A fitted model's guesses (not first-principles results)

ML-r2SCAN+U run on Si3Ni6P4W8O44 [Cc] finished: hole effective mass = 14 m₀
ML-r²SCAN run on KInSe2 [R-3m] finished: hole effective mass = 1.0 m₀